Estimates, from a fitted model

# ML-estimated melting temperature T_m [K]; ML-estimated atomic volume Ω [Å^3]
SbH3 (antimony(III) hydride), 240, 17.59
intermetallic La0.3Ho0.7, 1395, 32.6
rhombohedral silver gadolinium bromide Ag3GdBr6 (No. 148), 736, 28.9
BiPb10S4I15, 776, 35.8
cesium mercury lead chloride Cs2Hg2PbCl10, 623, 31.9
Ge2SePd3S, 978, 17.61
Li2WCl8, 465, 23.7
hexagonal intermetallic VSn (No. 194), 1483, 18.76
FeNiSb2Se6, 883, 22.9
VOBr3, 392, 26.8
Li2PdSnS4, 1072, 20.3
CuBi(SbSe3)2, 838, 25.9
SbZn3, 551, 20.6
PFeS4, 997, 20.8
Tl2Te5, 659, 33.8
silver beryllium fluoride Ag2BeF4, 758, 13.09
calcium gallium fluoride CaGaF5, 1212, 13.90
Ge7La8Mn, 1649, 26.9
orthorhombic SOF2 (thionyl difluoride) (No. 29), 159, 16.45
P0.9Sb0.1, 902, 20.6
indium ruthenium oxide In2Ru2O7, 1713, 11.38
cesium europium chloride CsEuCl4, 901, 31.3
MgAg2, 1054, 17.73
HgAs, 638, 24.3
intermetallic TmMg2, 1163, 25.3
monoclinic Br5Re (No. 12), 513, 30.1
monoclinic SbPSe3 (No. 14), 707, 26.7
vanadium lead sulfide V3Pb2S2, 1326, 18.60
orthorhombic cesium copper fluoride CsCu2F3 (No. 63), 697, 19.19
gold erbium chloride Au0.9Er0.1Cl3, 465, 27.2
Mo1.55Pt0.45 (Pmma), 2180, 15.38
CoAg2GeSe4 (I-42m), 958, 23.8